Predictions of a model fitted to DFT for real and hypothetical materials (not simulated directly).

* CdGa2ZrS6 (space group P-31m): ML-r²SCAN+rVV10 estimated minimum vertical gap between the valence and conduction bands 1.5 eV
* TaK7N4 (space group Pmn21): ML-r²SCAN+rVV10 estimated minimum vertical gap between the valence and conduction bands 1.6 eV
* AlRbO2 (space group Cc): ML-DFT-r2SCAN estimated minimum vertical gap between the valence and conduction bands 4.5 eV
* Ge2OF2 (space group P42/nmc): ML-DFT-r2SCAN estimated minimum vertical gap between the valence and conduction bands 3.5 eV
* C18H10BrFNNiSe10 (space group P1): ML-r²SCAN+rVV10 estimated minimum vertical gap between the valence and conduction bands 0.4 eV
* MnNiCaO4 (space group Pmc21): ML-r²SCAN+U estimated minimum vertical gap between the valence and conduction bands 1.2 eV
* Tl6Mg3NaK3F16 (space group P1): ML-DFT-r2SCAN estimated minimum vertical gap between the valence and conduction bands 4.2 eV
* C10Rb7Cl5O2 (space group Cc): ML-r²SCAN+rVV10 estimated minimum vertical gap between the valence and conduction bands 3.3 eV
* PaBiBr6Cl2 (space group C2): ML-DFT-HSE06 estimated minimum vertical gap between the valence and conduction bands 3.3 eV
* SmTlSe2 (space group P63/mmc): ML-DFT-HSE06 (remark: 4f levels left out) estimated minimum vertical gap between the valence and conduction bands 2.5 eV
* VTaCaO6 (space group P42nm): ML-DFT-HSE06 estimated minimum vertical gap between the valence and conduction bands 2.7 eV
* SnTh4Mg2Se12 (space group P-1): ML-r²SCAN+rVV10 estimated minimum vertical gap between the valence and conduction bands 1.1 eV